Estimates for ideal, clean interfaces

Crystal	Functional	Remark	Work of separation (WoS) [J m⁻²]
hexagonal Cd(0001) deposited on orthorhombic Gd3NbO7(111)	ML-estimated r2SCAN+rVV10	this method failed a lab check: work of separation	0.64
orthorhombic Mo2C(111) deposited on hexagonal TaB2(10-12)	ML-estimated r2SCAN+rVV10	-	4.67